A fitted model's guesses for materials that may not exist (not first-principles results)

With ML-r²SCAN, we obtain for RuNbO4 (C2/m) an incompressibility of 215 GPa.
Calculations on Sr2Bi2O2Se3 (C2/m) with ML-r²SCAN yield an ε∞ of 8.6.